Estimates from a network trained on simulations for possibly hypothetical materials (not simulated directly)

compound & symmetry & system & functional & remark & result \\
\hline
BaNiF6(11-20) deposited on TaMoN(001) & - & - & ML-r2SCAN+rVV10 & this method failed a lab check & work of separation 2.5 J m⁻² \\
MgAgZn4 & C2/m & (110) surface & ML-DFT (r2SCAN) & - & electron work function 4.1 eV \\
Zr6BN4 & C2/m & - & ML-DFT (r2SCAN) & - & room-temperature resistivity 47 μΩ-cm \\
Cu2CdSSe4 & Pmn21 & Cu on S's site & ML-hybrid DFT (HSE06) & further charges may be stable & charge-state transition level (0/−1) referenced to the VBM 0.7 eV \\
spinel-type MgGa2O4(001) covered by Ta(110) & - & - & ML-r2SCAN+rVV10 & this method failed a lab check & work of separation 1.6 J m⁻² \\
In0.1875Ga0.8125As0.3125Sb0.6875/In0.8125Al0.1875As0.6875Sb0.3125 on GaSb(001) & - & - & ML-HSE06 with spin–orbit coupling & this method failed a lab check & Ec(In0.8125Al0.1875As0.6875Sb0.3125) - Ec(In0.1875Ga0.8125As0.3125Sb0.6875) -0.2 eV \\
Cs4SiS4 & P42/nmc & H_i & ML-hybrid DFT (HSE06) & further charges may be stable & charge-state transition level (0/−1) referenced to the VBM 2.3 eV \\
GaTe monolayer/Re(10-10) & - & - & ML-r2SCAN+rVV10 with HSE06 band edges & this method failed a lab check & Ec − EF at the interface 0.9 eV \\
(102)-oriented LaZnSiSb surface & Pmmn & - & ML-DFT (r2SCAN) & - & electron work function 3.8 eV \\
Hf4Fe2In5 & R-3m & - & ML-DFT (r2SCAN) & - & unscreened plasma frequency 2.9 eV \\
P-62m SrP(10-10) on Pnma ScAlO3(100) & - & - & ML-r2SCAN+rVV10 with HSE06 band edges & - & Ev(SrP) - Ev(ScAlO3) 4.0 eV \\
ScAg on Ge(001) & - & - & ML-r2SCAN with HSE06 band edges & this method failed a lab check & Ec − EF at the interface 0.2 eV \\